ScNi2Ga on InAlP2(001)
functional: ML-r2SCAN with HSE06 band edges
remark: this method failed a lab check
Schottky barrier Φ$_{n}$: 0.82 eV

ZrMn$_{4}$Ga$_{8}$ (I4/mmm)
functional: ML-r²SCAN
ω$_{p}$: 3.06 eV

Ba$_{2}$Sc$_{2}$Te$_{5}$ (Cmc2$_{1}$)
functional: ML-r²SCAN
effective hole mass: 0.58 m0

K2CeUO6 (Fm-3m), (331) surface, from the bulk band edges
functional: ML-r2SCAN+rVV10
ionization potential (IP): 5.87 eV

Cd3Ge2Te3Se2 (R3m)
functional: ML-DD-RSH-CAM with spin-orbit coupling
estimated bandgap: 1.14 eV

MgRuAl (P-62m)
functional: ML-r²SCAN
ω$_{p}$: 3.69 eV

Sr$_{2}$VAg$_{3}$Ir$_{2}$O$_{12}$ (R3m), Ag vacancy, Δμ at the growth limit of lowest defect ΔH$_{f}$
functional: ML-r2SCAN with HSE06 band edges
remark: further charges may be stable
ΔH$_{f}$ (E$_{F}$ = E$_{VBM}$ + E$_{g}$/2): 0.78 eV

V$_{2}$CrBC$_{2}$ (P1)
functional: ML-r²SCAN
bulk modulus K: 266 GPa

La$_{3}$Al$_{30}$Co$_{5}$Rh$_{2}$ (R3m)
functional: ML-r²SCAN
ω$_{p}$: 1.99 eV

SrBi$_{2}$O$_{4}$ (Pbcn), calculated at 300 K
functional: ML-r²SCAN
lattice thermal conductivity κ$_{pure}$ of isotopically pure material: 2.22 W m⁻¹ K⁻¹

Hf$_{6}$Mn$_{2}$Zn$_{5}$Cr$_{2}$N$_{15}$ (Cc)
functional: ML-r²SCAN
enthalpy of formation: -1.08 eV/atom

melt-quenched amorphous (La$_{2}$O$_{3}$)$_{0.57}$(Al$_{2}$O$_{3}$)$_{0.43}$
functional: ML-r2SCAN with HSE06's shift
remark: a learned potential made the glass; this method failed a lab check
estimated optical band gap (Tauc): 5.50 eV

Cs$_{3}$RbAu$_{4}$ (P-3m1)
functional: ML-r²SCAN
electronic contribution to the dielectric constant from r2SCAN: 5.03

Sr$_{2}$CuO$_{2}$Br (R-3m), O-site F
functional: ML-r2SCAN with HSE06 band edges
remark: further charges may be stable
acceptor ionization energy (0/−): 3.20 eV

melt-quenched amorphous Si$_{0.66}$B$_{0.34}$O$_{1.447}$N$_{0.255}$
functional: ML-r2SCAN+rVV10
remark: a learned potential made the glass
mass density: 2.17 g cm⁻³

amorphous La0.5Si0.5O1.5N0.17 on monolayer MoSe2
functional: ML-r2SCAN with hybrid band edges
remark: a learned potential made the glass; this method failed a lab check
CBO (La$_{0.5}$Si$_{0.5}$O$_{1.5}$N$_{0.17}$ − MoSe$_{2}$): 2.86 eV